ML-DFT-r2SCAN predicts that intermetallic CaYPt4Sn2 (P-6m2) has an imaginary dielectric function ε2 (interband only) at 5 eV of 7.5. ML-DFT-r2SCAN gives intermetallic Ca5Ni4Sn (Pmmm) an imaginary dielectric function ε2 (interband only) at 5 eV of 3.7. ML-DFT-r2SCAN gives the palladium rhodium boride PdRh2B3 (Cmcm) an imaginary dielectric function ε2 (interband only) at 5 eV of 10. ML-DFT-r2SCAN predicts that the zirconium magnesium carbide Zr3MgC2 (P63/mmc) has an imaginary dielectric function ε2 (interband only) at 5 eV of 7.9. ML-DFT-r2SCAN gives intermetallic PrNi2Bi2 (P4/nmm) an imaginary dielectric function ε2 (interband only) at 5 eV of 9. ML-DFT-r2SCAN gives intermetallic Sr3Ti3Fe (R-3m) an imaginary dielectric function ε2 (interband only) at 5 eV of 2.8. ML-DFT-r2SCAN gives ordered Ti3Si0.5Sn0.5C2 (P63/mmc) an imaginary dielectric function ε2 (interband only) at 5 eV of 12. ML-DFT-r2SCAN gives intermetallic Ca6GaIrPd16 (P-4m2) an imaginary dielectric function ε2 (interband only) at 5 eV of 5.7. ML-DFT-r2SCAN predicts that intermetallic RuPd9Ga2 (P4/mmm) has an imaginary dielectric function ε2 (interband only) at 5 eV of 5.7. ML-DFT-r2SCAN predicts that intermetallic BaAg2ZnGa2 (P21/m) has an imaginary dielectric function ε2 (interband only) at 5 eV of 4.4. ML-DFT-r2SCAN gives intermetallic SrMg11Ag (C2/m) an imaginary dielectric function ε2 (interband only) at 5 eV of 1.1. ML-DFT-r2SCAN gives intermetallic MgHfRhPt (F-43m) an imaginary dielectric function ε2 (interband only) at 5 eV of 11.